ZnTiOF4 (Pbcm) | ML-HSE | ε∞: 2.80
Tl3MnO3 (P-1) | ML-r2SCAN+U and HSE06 | ε∞: 6.50
Y16AuGa15O48 (P-1) | ML-r2SCAN and r2SCAN+rVV10 | ε∞: 4.47
Mg4NiO4(OH)2 (P-3m1) | ML-r2SCAN+U and HSE06 | ε∞: 3.07
P2Se2S (C2/m) | ML-r2SCAN and r2SCAN+rVV10 | ε∞: 12.6
Ca4Mg2Zn2TeSe2O5 (Cmcm) | ML-r²SCAN | ion-clamped dielectric constant (r²SCAN): 4.82
Y2MoO7 (P21/c) | ML-HSE | ε∞: 3.73
CsBrF4 (Immm) | ML-HSE | ε∞: 2.31